{"compound": "LaNiAl3 intermetallic", "space_group": "Pnma", "method": "ML-r2SCAN", "atomic volume [Å3/atom]": 19}